# Values estimated by a neural network for known or invented materials (not calculations)

Calculations on Sr8As2P3 (Cmmm) with ML-r2SCAN+rVV10 yield a bulk modulus of 38.1 GPa.
Calculations on Mn3Be4Ga2FeIr2 (P4mm) with ML-DFT (r2SCAN) yield a bulk modulus of 152 GPa.